Surrogate-model predictions

h-boron nitride [P63/mmc], Sb on the B site neighboring Se on the N site (Sb_B–Se_N) | estimated HSE (remark: shallow levels aren't counted) | (0/-) level relative to the valence band maximum 3.78 eV
gallium mononitride (GaN), Mo on the Ga site neighboring the O interstitial (Mo_Ga–O_i) | ML-predicted HSE (remark: shallow levels aren't counted) | (2+/+) level relative to the valence band maximum 0.95 eV
bixbyite In2O3 [Ia-3], C on O's site next to S on O's site | ML-predicted HSE (remark: shallow levels aren't counted) | (6+/4+) level relative to the valence band maximum 1.19 eV
rhombohedral LaAlO3 [R-3c], Na on Al's site next to a vacancy of O | ML-HSE | binding energy for Na_Al⁺ + V_O²⁺ ⇌ (Na_Al-V_O)³⁺ (> 0 is attractive) 0.76 eV
4H-carborundum, F on the C site neighboring Mg on the Si site (F_C–Mg_Si) | estimated HSE (remark: shallow levels aren't counted) | (0/-) level relative to the valence band maximum 1.88 eV
ZrSiO4 [I41/amd], Sr on Si's site next to interstitial N | surrogate HSE (remark: shallow levels aren't counted) | (0/-) level relative to the valence band maximum 2.7 eV
elemental silicon (Si), vacancy-mediated Hf diffusion on the Si sublattice, charge state 0 | ML-estimated r²SCAN | migration barrier 2.5 eV
zinc monoselenide (ZnSe), C on the Se site neighboring the H interstitial (C_Se–H_i) | ML-HSE | binding energy for C_Se²⁻ + H_i⁺ ⇌ (C_Se-H_i)⁻ (> 0 is attractive) 2.47 eV
TiSi2 [Fddd], Br migration by the vacancy mechanism, C54, on Si's site, paired with a vacancy of Si | ML-predicted r²SCAN | migration barrier 1.11 eV
monoclinic IGZO (InGaZnO4) [P2/m], pair made of B replacing Zn and Na replacing Ga, ordered alloy | surrogate HSE (remark: shallow levels aren't counted) | (+/0) level relative to the valence band maximum 0.51 eV
gallium monoarsenide (GaAs), S on the As site neighboring Sr on the Ga site (S_As–Sr_Ga) | ML-HSE | binding energy for S_As⁺ + Sr_Ga⁻ ⇌ (S_As-Sr_Ga)⁰ (> 0 is attractive) 0.88 eV
aluminium nitride (AlN), Mn on the Al site neighboring Si on the N site (Mn_Al–Si_N) | ML-estimated HSE | binding energy for Mn_Al⁺ + Si_N⁺ ⇌ (Mn_Al-Si_N)²⁺ (> 0 is attractive) 1.72 eV